Surrogate-model predictions

Ti5Se4(100)/AlF3(01-12) interface | ML-predicted r²SCAN+rVV10 (remark: this method failed a lab check: work of separation) | ideal work of separation (W_sep): 0.57 J m⁻²
P63/mmc Mg(10-11) on I41/amd LuVO4(110) | ML-predicted r²SCAN+rVV10 (remark: this method failed a lab check: work of separation) | ideal work of separation (W_sep): 1.03 J m⁻²
PtSb(10-10)/AlB2-type YSi2(10-10) interface | ML-predicted r²SCAN+rVV10 | ideal work of separation (W_sep): 1.52 J m⁻²
NbSb2(001)/Ir3Si(001) interface | ML-predicted r²SCAN+rVV10 | ideal work of separation (W_sep): 4.46 J m⁻²
P4/mbm Nb3B2(100) on Pnnm PtO2(110) | ML-predicted r²SCAN+rVV10 (remark: this method failed a lab check: work of separation) | ideal work of separation (W_sep): 5.4 J m⁻²
Bi2O2Se(103)/Cu3TaTe4(110) interface | ML-predicted r²SCAN+rVV10 | ideal work of separation (W_sep): 0.6 J m⁻²
CuS2(100)/Ga2AsP(100) [zincblende (110)] interface | ML-predicted r²SCAN+rVV10 (remark: this method failed a lab check: work of separation) | ideal work of separation (W_sep): 0.7 J m⁻²
SrTl(100)/La3TaO7(001) interface | ML-predicted r²SCAN+rVV10 (remark: this method failed a lab check: work of separation) | ideal work of separation (W_sep): 0.71 J m⁻²
Im-3m Ra(110) on P63/mmc Ho(0001) | ML-predicted r²SCAN+rVV10 | ideal work of separation (W_sep): 1.23 J m⁻²
Pb(100)/PdCu3(110) interface | ML-predicted r²SCAN+rVV10 | ideal work of separation (W_sep): 2.39 J m⁻²
LuIr2(100)/Xe(110) interface | ML-predicted r²SCAN+rVV10 (remark: this method failed a lab check: work of separation) | ideal work of separation (W_sep): 0.27 J m⁻²
Bi(0001) in contact with YTaO4(010) (M′-fergusonite type) | ML-predicted r²SCAN+rVV10 (remark: this method failed a lab check: a work of adhesion's change between two substrates) | separation work: 0.36 J m⁻²
I41/amd Mo2N(100) on Pmn21 Cu2MgSiSe4(010) | ML-predicted r²SCAN+rVV10 (remark: this method failed a lab check: work of separation) | ideal work of separation (W_sep): 1.35 J m⁻²
Ta2Si(211)/NiAl(110) interface | ML-predicted r²SCAN+rVV10 | ideal work of separation (W_sep): 3.82 J m⁻²
ε-GaSe(0001)/HfSiO4(101) interface | ML-predicted r²SCAN+rVV10 | ideal work of separation (W_sep): 0.46 J m⁻²
PdGe(101)/ZrGe(010) interface | ML-predicted r²SCAN+rVV10 | ideal work of separation (W_sep): 2.35 J m⁻²